Neural-network predictions for materials that may not exist (not first-principles results)

| formula | space group | functional | result |
|---|---|---|---|
| Ag1 Ga1 La2 | P3m1 | ML-r²SCAN | unscreened free-electron (Drude) plasma energy 2.04 eV |
| Ca1 Li4 | I4/mmm | ML-r²SCAN | C11 22 GPa |